{"formula": "MoP(0001) [P-6m2] contact to Cu2HgGeS4(110) [I-42m]", "xc": "ML-r²SCAN+rVV10 with HSE06 band edges", "remark": "this method failed a lab check", "electron barrier [eV]": 0.40}
{"formula": "Ti2BaSb (211) surface", "sg": "P4_2/mmc, #131", "xc": "ML-DFT (PBEsol)", "work function [eV]": 2.93}
{"formula": "interface of CdSe with Cd0.125Mg0.875Se0.4375Te0.5625 (substrate: InP(001))", "xc": "ML-HSE06+SOC", "remark": "this method failed a lab check", "electron barrier from the first layer into the second [eV]": 1.33}
{"formula": "PaCs2F7", "sg": "C2/c, #15", "xc": "ML-r2SCAN meta-GGA", "electronic permittivity": 2.49}
{"formula": "YSF", "sg": "I-42d, #122", "xc": "ML-HSE06 hybrid DFT", "formation energy [eV per atom]": -3.22}
{"formula": "Ga3AgAs2Te2", "sg": "P-4m2, #115", "case": "neutral Te vacancy (VTe), Te-rich conditions", "xc": "ML-r²SCAN+rVV10", "formation energy [eV]": 1.69}
{"formula": "ZrCaTlF7", "sg": "Cmcm, #63", "xc": "ML-r²SCAN+U and HSE06", "static dielectric constant": 13.3}
{"formula": "Li3VO4", "sg": "Pmn21", "xc": "ML-DD-RSH-CAM", "predicted band gap [eV]": 8.10}
{"formula": "Ta2Pd3Se8", "sg": "Pbam", "case": "Lu on Pd's site, in the growth that favours it most", "xc": "ML-r²SCAN with HSE06 band edges", "remark": "further charges may be stable", "formation energy with Fermi level in mid gap [eV]": 1.58}
{"formula": "PdCo8Y7Ca35", "sg": "C2/c, #15", "xc": "ML-r2SCAN meta-GGA", "plasma frequency [eV]": 1.44}
{"formula": "Ga16Nb21Dy2Si4", "sg": "I-4m2, #119", "xc": "ML-r2SCAN meta-GGA", "formation energy [eV per atom]": -0.53}
{"formula": "AgCe2Li2NaSe6", "sg": "P1, #1", "xc": "ML-r²SCAN and r²SCAN+rVV10", "static dielectric constant": 19.9}
{"formula": "Rh(111) on Ta3N5(011) (pseudobrookite structure)", "xc": "ML-r²SCAN+rVV10", "remark": "this method failed a lab check", "work of separation [J/m²]": 2.15}
{"formula": "W5Si3(110) [I4/mcm] contact to Pb2ZrTiO6(110) [I4mm] [perovskite (100)]", "xc": "ML-r²SCAN+rVV10 with HSE06 band edges", "remark": "this method failed a lab check", "electron barrier [eV]": 0.77}
{"formula": "interface of SrTiO3 with La0.5Bi0.5GaO3 (substrate: GdScO3(001))", "xc": "an ML model of a dielectric-dependent hybrid+SOC", "remark": "this method failed a lab check", "electron barrier from the first layer into the second [eV]": 1.02}
{"formula": "Ca5As8P4Se10", "sg": "P3m1", "case": "at 300 K", "xc": "ML-r²SCAN+rVV10", "isotopically pure lattice thermal conductivity [W/(m K)]": 1.34}
{"formula": "Al4Pd3RuLa2", "sg": "P-4m2, #115", "xc": "ML-r2SCAN meta-GGA", "predicted band gap [eV]": 0.00}
{"formula": "Ca14Zr2Bi7Sb3Te3S12", "sg": "P-1", "case": "(001) surface, from the bulk band edges", "xc": "ML-HSE06 hybrid DFT", "ionization potential [eV]": 4.48}
{"formula": "CaSr3Si4O", "sg": "P-1, #2", "xc": "ML-r2SCAN meta-GGA", "bulk modulus [GPa]": 50.8}
{"formula": "TlAl2Se3", "sg": "P-3m1", "xc": "ML-r2SCAN meta-GGA", "hole mass [m_e]": 0.51}
{"formula": "Ga10Tl2Ti3Mg", "sg": "Pbam, #55", "xc": "ML-r2SCAN meta-GGA", "bulk modulus [GPa]": 80}
{"formula": "amorphous Dy0.7Zr0.3O1.65 on Si", "xc": "ML-r²SCAN with hybrid band edges", "remark": "a learned potential made the glass; this method failed a lab check; 4f levels left out", "electron barrier [eV]": 1.59}
{"formula": "YLaO2Te", "sg": "I4mm, #107", "xc": "ML-r2SCAN meta-GGA", "electronic permittivity by r2SCAN": 6.36}
{"formula": "AuAgBa4O6", "sg": "Cmcm, #63", "case": "N replacing O (NO)", "xc": "ML-DD-RSH-CAM", "remark": "further charges may be stable", "transition level above valence band (0/-1) [eV]": 2.25}
{"formula": "C9H10YAs3O9", "sg": "P-1, #2", "xc": "ML-r²SCAN+rVV10", "mean electron effective mass [electron masses]": 4.2}
{"formula": "amorphous Ta69Hf16Al15 oxide", "xc": "ML-r²SCAN+rVV10", "remark": "a learned potential made the glass", "density [g/cm³]": 7.36}
{"formula": "Mg4NaP3", "sg": "P-62m, #189", "xc": "ML-r²SCAN and r²SCAN+rVV10", "electronic permittivity": 6.87}
{"formula": "C4H3Cl4O4K", "sg": "P-1, #2", "xc": "ML-r²SCAN+rVV10", "formation energy [eV per atom]": -0.85}
{"formula": "interface of Sr0.5Ca0.5Zr0.5Ti0.5O3 with La0.5Y0.5Al0.25Sc0.75O3 (substrate: La0.5Bi0.5LuO3(001))", "xc": "an ML model of a dielectric-dependent hybrid+SOC", "remark": "this method failed a lab check", "electron barrier from the first layer into the second [eV]": 1.80}
{"formula": "SbF3 (001) surface", "sg": "Pnma, #62", "xc": "ML-r2SCAN meta-GGA", "surface energy [J/m²]": 0.14}
{"formula": "CuCo2Fe", "sg": "P4/nmm, #129", "case": "Fe_Cu–Cu_Fe double antisite, charge: 0", "xc": "ML-r2SCAN meta-GGA", "energy to exchange two nearby atoms [eV]": 0.15}
{"formula": "Sr2In2O5(100) [Ima2]/ThOTe(001) [P4/nmm] interface", "xc": "ML-r²SCAN+rVV10 with HSE06 band edges", "valence offset (film less substrate) [eV]": -0.61}